Q: What does ML-r2SCAN with HSE06 band edges give for Inᵢ in cubic In₃YN₄ [P4̄3m] (under the most favorable growth conditions for the defect) (remark: further charges may be stable)?
A: The defect formation energy at the valence band maximum (q = 0) is 3.84 eV.

Task: estimate the ML-r2SCAN with HSE06 band edges result for Mg_Ga in monoclinic BaGa₂Ti₂O₈ [C2/c] (under the most favorable growth conditions for the defect) (remark: further charges may be stable).
Answer: defect formation energy at the valence band maximum (q = 0) 2.07 eV

Q: What does ML-r2SCAN with HSE06 band edges give for F_S in tetragonal Y₄Si₂O₇S₃ [I4₁/amd] (under the most favorable growth conditions for the defect) (remark: further charges may be stable)?
A: The defect formation energy at the valence band maximum (q = 0) is 1.63 eV.

Task: estimate the ML-r2SCAN with HSE06 band edges result for O_As in orthorhombic Cd₂GeAs₄ [Pnma] (under the most favorable growth conditions for the defect) (remark: further charges may be stable).
Answer: defect formation energy at the valence band maximum (q = 0) 2.03 eV

Q: What does ML-r2SCAN+rVV10 with HSE06 band edges give for Ac_Sb in monoclinic AcSbTe₃ [P2/m] (under the most favorable growth conditions for the defect) (remark: further charges may be stable)?
A: The defect formation energy at the valence band maximum (q = 0) is 0.27 eV.

Q: What does ML-r2SCAN+rVV10 with HSE06 band edges give for Si on Zn's site in CdZn3Se4 [P-4m2] (in the growth that favours it most) (remark: further charges may be stable)?
A: The defect formation energy at the valence band maximum (q = 0) is 1.79 eV.

Task: estimate the ML-r2SCAN with HSE06 band edges result for V_Hf in tetragonal ordered Hf₀.₂₅Ti₀.₇₅O₂ [I4̄2m] (under the most favorable growth conditions for the defect) (remark: further charges may be stable).
Answer: defect formation energy at the valence band maximum (q = 0) 6.20 eV

Q: What does ML-r2SCAN+rVV10 with HSE06 band edges give for Liᵢ in α-magnesium antimonide (under the most favorable growth conditions for the defect) (remark: further charges may be stable)?
A: The defect formation energy at the valence band maximum (q = 0) is 0.64 eV.